Approximate values from a learned model for known or invented materials.

With ML-HSE06, we obtain for F8 Si1 Sr2 in P63/mmc a high-frequency dielectric constant ε∞ of 2.07.
Calculations on Immm Nb3B4(001) on Fd-3m MgSc2S4(110) with ML-r2SCAN+rVV10 with HSE06 band edges (remark: this method failed a lab check) yield a barrier height ΦBn of 0.29 eV.